Estimated by a model fitted to DFT

{"formula": "CsCl-type PrHg(110)/perovskite GdScO3(100)", "xc": "ML-r²SCAN+rVV10", "remark": "this method failed a lab check: work of separation", "work of separation per unit area [J m⁻²]": 1.65}